# Neural-network predictions for materials that may not exist

formula	symmetry	case	theory	remark	result
MAX-phase Ti2GaN	-	Ga_Ti + Ti_Ga antisite pair, charge: 0	ML-r2SCAN	-	formation energy of a close antisite pair 4.0 eV
tetragonal GdNbO4	-	-	ML-r2SCAN, with HSE06's ε∞	-	static relative permittivity 19
tetragonal ZrIr2Zn9	I4_1/amd	-	ML-r2SCAN	-	E_form -0.3 eV atom⁻¹
orthorhombic Ba3Al6FeCu9Ir9	Pmm2	-	ML-r2SCAN	-	intraband plasma frequency 2.7 eV
Ga0.375In0.625P/MgTe0.9375S0.0625 heterojunction (substrate: InP(001))	-	-	ML-HSE06 with spin–orbit coupling	this method failed a lab check	conduction band offset E_c(MgS0.0625Te0.9375) − E_c(In0.625Ga0.375P) 0.9 eV
largely disordered La3Ru on a-HfO2, with 2 O/nm² at the interface	-	-	ML-r2SCAN	a learned potential made the glass	unrelaxed work of separation 3.7 J m⁻²
glassy Y66W34 (at.%)	-	-	ML-r2SCAN	a learned potential made the glass; the modulus is about 15% above a fully relaxed glass's	elastic modulus 52 GPa
Ni2AsSe2	P63/mmc	-	ML-r2SCAN+rVV10	-	E_form -0.3 eV atom⁻¹